Rough figures, taken from calculations and perturbed at random

Within approximate r²SCAN, migration of the zinc interstitial in rutile SnO2 (P42/mnm) (doubly positive) (remark: The lowest form's or the saddle's largest moves, in the smaller cell and then in HSE06, add up to over 0.8 Å, so HSE06's value is less sure) is found to have an E_mig along [0 0 1] of 0.42 eV.
Migration of the arsenic interstitial in corundum Al2O3 (R-3c) (singly negative) was studied in approximate r²SCAN, where its migration barrier for 3D diffusion equals 1.33 eV.
Migration of the tungsten interstitial in rhombohedral LaAlO3 (R-3c) (doubly positive, unpaired electrons: 2) was studied in approximate r²SCAN (remark: If the spin changes on the way, to 0 unpaired electrons, the barrier in r2SCAN could be as low as 1.05 eV, or lower if opposite spins part; If the spin changes on the way, to 0 unpaired electrons, the barrier in HSE06 could be as low as 1.02 eV, or lower if opposite spins part), where its E_mig along [1 2 -1] equals 1.78 eV.
Within approximate r²SCAN, migration of the ruthenium interstitial in orthorhombic Si2N2O (Cmc21) (singly positive, unpaired electrons: 3) is found to have an E_mig along [0 0 1] of 0.78 eV.
Within approximate r²SCAN, Ru migration by the vacancy mechanism in Au (Fm-3m) (fcc, on Au's site, paired with a vacancy of Au) is found to have a migration barrier for 3D diffusion of 0.86 eV.
Within approximate r²SCAN, migration of the lithium interstitial in rutile TiO2 (P42/mnm) (singly positive) (remark: The lowest form's or the saddle's largest moves, in the smaller cell and then in HSE06, add up to over 0.8 Å, so HSE06's value is less sure) is found to have an E_mig along [0 0 1] of 0.28 eV.
Migration of the nitrogen interstitial in bixbyite Sc2O3 (Ia-3) (triply positive) was studied in approximate HSE, where its migration barrier for 3D diffusion equals 0.89 eV.
Within approximate HSE, Ar migration by the interstitial mechanism in HfO2 (P21/c) (monoclinic, charge 0) is found to have a migration barrier in the (1 0 0) plane of 2.01 eV.